Estimates, from a fitted model

For each compound: ML-estimated θ_D [K]; ML-estimated bulk modulus B [GPa]; ML-estimated volume per atom [Å³]
Cs2LiNdBi2O6 (Pbcm) | 205 40 19.7
NbOS | 348 90 15.8
SnPd2Sm | 197 100 19.6
Au2Sn2Sr (I4/mmm) | 162 67 25
Ba3CuSn7 | 196 40 31
Au3Hf2Ga | 203 160 17.8
H5P3FS2 | 218 9 15.3
Cu9.542Pd0.442Sn2.8652Mg0.1508 | 302 120 14.0